Estimates, from a fitted model

For each compound: ML-estimated bandgap [eV]; ML-estimated shear modulus [GPa]; ML-estimated energy of formation [eV per atom]
RbCdI3 is 3.06 7.0 -1.13
CsPbBr1.67Cl1.33 is 2.55 8.0 -1.53
La0.45Al0.55H3 is 3.20 40.2 -0.31
K2In2Te0.1O0.9S3 is 2.72 13.8 -1.25
Y3In0.97Ga0.03S6 is 2.41 28.8 -1.96
Mo3K2Se3O16 is 3.10 20.2 -1.62
Cs2SnBr1.41Cl4.59 is 4.03 5.6 -1.72
SnSe0.8352O0.0348S0.1I0.03 is 0.92 16.6 -0.46
Ca2YSbO6 is 4.17 79 -3.04
Ru0.9Co0.1Sb2 (space group Pnnm) is 0.22 75 -0.20
Ca3GeAs2Se8 is 1.45 17.7 -1.02
Zn0.98Cd0.02O is 3.15 43.5 -1.79
SmK3F6 is 9.30 16.0 -3.55
CaKH3 is 5.06 20.0 -0.49
Tl2GeBr6 is 2.50 8.5 -0.84
BaCdGeSe4 (space group Ama2) is 2.57 15.6 -1.07
InAl4YSr5S14 is 3.42 22.6 -1.87
Ni2P2Se7 is 1.15 18.9 -0.27
Lu0.97VBi0.03O4 (space group I41/amd) is 3.68 54 -3.11
Zn0.3Hg0.7Se is 0.47 18.4 -0.40
Lu2Se3O12 is 4.96 27.0 -1.77
CdS0.04Se0.96 is 1.74 15.7 -0.73
Ni0.99Pt0.01P4 is 0.40 76 -0.31
RbInI4O12 is 4.13 16.0 -0.73
RbSbS2O8 is 4.62 14.6 -1.67
AgAl0.8Ga0.2Te2 is 1.97 16.9 -0.41
Ho0.02Lu1.98O3 is 5.60 74 -3.90
ZnAg2SiS2Se2 is 2.68 18.9 -0.55
Na4MgS2Se6 is 1.90 12.6 -0.86
SrMg0.95Ge0.05SnSe4 is 2.01 17.3 -1.24
Na0.7Li0.3NbO3 is 3.56 53 -2.72
Ta3RbSe2O12 is 3.93 37.8 -2.29